Machine-learning estimates, not calculations

Pm-3m AuZn(100) on P4/mmm SrNb4O6(001) by ML-predicted r2SCAN+rVV10 -> interface separation energy 1.37 J/m2